Estimated by a model fitted to DFT

Formula; Functional; Remark; Ideal work of separation [J/m²]
Si (100) covered by TaNi₃ (010); surrogate r2SCAN+rVV10; this method failed a lab check: work of separation; 4.3
ZnSiO₃ (100) covered by Na₃Sb (0001); surrogate r2SCAN+rVV10; -; 1.7
Fd-3m HfMo2(100) on Pca21 CoAsS(100); surrogate r2SCAN+rVV10; this method failed a lab check: work of separation; 4.1
PbSe (100) covered by AuI (001); surrogate r2SCAN+rVV10; -; 0.3
AlGaAs₂ (001) [zincblende (100)] covered by Mo (100); surrogate r2SCAN+rVV10; this method failed a lab check: work of separation; 2.8
NbAu₂ (101̄0) covered by Y₂C (0001); surrogate r2SCAN+rVV10; -; 3.5
SrZnF₄ (001) covered by TaN (101̄1) (P6̄2m); surrogate r2SCAN+rVV10; this method failed a lab check: work of separation; 1.5
ThRh₃ (100) covered by ScAl₃ (100); surrogate r2SCAN+rVV10; -; 6.6
I-42d MgGeAs2(001) on Pm-3m UO3(100); surrogate r2SCAN+rVV10; -; 1.5
CoAl₂O₄ (110) covered by Sn (100); surrogate r2SCAN+rVV10; this method failed a lab check: work of separation; 0.9
CuInS₂ (110) covered by NbIr₃ (110); surrogate r2SCAN+rVV10; this method failed a lab check: work of separation; 2.8
CaAg (111) covered by NbGa₃ (001); surrogate r2SCAN+rVV10; -; 1.8
Co₂Si (101) covered by YZn (111); surrogate r2SCAN+rVV10; -; 3.6
MgF₂ (110) covered by PbS (110); surrogate r2SCAN+rVV10; -; 0.4
Pt₂Si₃ (0001) covered by InTe (111); surrogate r2SCAN+rVV10; -; 1.5
Ibam Ti6Ge5(010) on I4/mmm K2MgH4(001); surrogate r2SCAN+rVV10; this method failed a lab check: work of separation; 0.8